Machine-learning estimates, not calculations

## Al2O3 in R-3c, Ru_int, q = +4, corundum
ML-r2SCAN results
migration barrier: 4.59 eV